Surrogate-model predictions

{"compound": "ordered Hf₀.₅Zr₀.₅O₂", "space_group": "Pc", "system": "nitrogen–calcium defect pair (N_O–Ca_Hf), ordered alloy", "method": "ML-predicted HSE06", "remark": "shallow levels aren't counted", "(2+/+) defect level above the top of the valence band [eV]": 1.69}
{"compound": "monoclinic HfO₂", "space_group": "P2₁/c", "system": "oxygen–phosphorus defect pair (Oᵢ–P_Hf)", "method": "ML-estimated HSE06", "remark": "shallow levels aren't counted", "(+/-) defect level above the top of the valence band [eV]": 2.05}
{"compound": "beta-SiC", "system": "tantalum–nitrogen defect pair (Ta_C–N_Si)", "method": "ML-estimated HSE06", "remark": "shallow levels aren't counted", "(2+/+) defect level above the top of the valence band [eV]": 1.13}